| compound | space group | method | E_form [eV atom⁻¹] |
|---|---|---|---|
| MnMoRh3 | C2/c, no. 15 | ML-r2SCAN meta-GGA | -0.21 |
| Sc3Ir2Pd | P4/mmm | ML-r2SCAN meta-GGA | -1.07 |
| Mn4Ga2O | P2_1/m, no. 11 | ML-DFT (PBEsol) | -0.34 |
| Cd4ZnO5 | R3m | ML-PBE0 | -1.09 |